Estimates from a network trained on simulations for real and hypothetical materials

compound; symmetry; method; remark; estimated least direct gap [eV]
orthorhombic Rb2HfSe4; Pbca; ML-hybrid DFT (HSE06); -; 2.43
rhombohedral ZnGa3As3Te; R3m; ML-r²SCAN+rVV10; -; 0.69
monoclinic Si2SeTe3; Cm; ML-GW (G0W0 from r²SCAN); -; 2.29
monoclinic ZnTe2N6; Cc; ML-r²SCAN+U; -; 2.02
orthorhombic K(NH3)2NH2; C2221; ML-r²SCAN+rVV10; -; 2.86
cubic neodymium hafnate; Fd-3m; ML-hybrid DFT (HSE06); 4f levels left out; 5.45
rhombohedral Cu3RhO6; R3; ML-DFT (r2SCAN); -; 0.33
orthorhombic Cs2Li2HfTe4; C222; ML-hybrid DFT (HSE06); -; 2.74